ML estimates for known or invented materials (not first-principles results)

| crystal | symmetry | case | theory | remark | result |
|---|---|---|---|---|---|
| KBiWMoO$_{8}$ | P1 | - | an ML model of an optimally tuned hybrid | - | estimated band gap 4.50 eV |
| LaMnSi | P4/nmm | neutral missing silicon atom, silicon-rich environment | ML-r²SCAN | - | formation energy 3.03 eV |
| Rb2CdBr4 | I4/mmm | Bi on Cd's site | ML-HSE | further charges may be stable | transition level above valence band (0/-1) 3.06 eV |
| AlC$_{3}$N$_{5}$ | Pnma | - | ML-r2SCAN+rVV10 | - | bulk modulus 57 GPa |
| ThHPo | P4$_{2}$/m | - | ML-r²SCAN | - | bulk modulus 67 GPa |
| Zr2CuSb | P21/m | (001) surface | ML-r²SCAN | - | surface energy 1.45 J/m² |
| TlSrCrF$_{6}$ | P312 | - | ML-HSE | - | estimated band gap 5.34 eV |
| K$_{2}$CaSnSe$_{4}$ | I$\bar{4}$2m | - | ML-r2SCAN+rVV10 | - | mean electron effective mass 0.53 electron masses |
| TiAl$_{9}$Zn$_{4}$Ir$_{4}$ | Amm2 | - | ML-r²SCAN | - | resistivity at 300 K 35.4 μΩ cm |
| Lu$_{2}$WO$_{6}$ | P2$_{1}$2$_{1}$2$_{1}$ | tantalum substituting for tungsten | ML-HSE | further charges may be stable | transition level above valence band (0/-1) 1.08 eV |
| Hf$_{2}$H$_{7}$C$_{6}$N$_{2}$O$_{2}$ | P$\bar{1}$ | - | ML-r2SCAN+rVV10 | - | bulk modulus 23.0 GPa |
| gallium orthovanadate | P2/c | Ga–V exchange defect, charge: 0 | ML-r²SCAN | - | energy to exchange two nearby atoms 0.85 eV |